A fitted model's guesses for possibly hypothetical materials

Calculations on a-SiTeSeS (atomic ratio Si:Te:Se:S = 10:78:3:9) with ML-r2SCAN with HSE06's shift (remark: a learned potential made the glass; this method failed a lab check) yield a predicted optical band gap Eg from the Tauc plot of 0.64 eV.
With ML-r2SCAN with HSE06's shift, we obtain for a-Si–K–La–O (22.5 at.% Si, 11.6 at.% K, 6 at.% La and 59.8 at.% O) (remark: a learned potential made the glass; this method failed a lab check) a predicted optical band gap Eg from the Tauc plot of 6.24 eV.
With ML-r2SCAN with HSE06's shift, we obtain for amorphous B60Nb17Si13Zr10 oxide (remark: a learned potential made the glass; this method failed a lab check) a predicted optical band gap Eg from the Tauc plot of 4.76 eV.
With ML-r2SCAN with HSE06's shift, we obtain for a-Hf–Sr–Al–O (31.1 at.% Hf, 1.7 at.% Sr, 1.4 at.% Al and 65.9 at.% O) (remark: a learned potential made the glass; this method failed a lab check) a predicted optical band gap Eg from the Tauc plot of 5.51 eV.